## LiCu5Br6 in P3m1
ML-r2SCAN+rVV10 results
mean electron mass: 0.3 m_e

## SnNb2O6 in R3
ML-r²SCAN results
mean electron mass: 5 m_e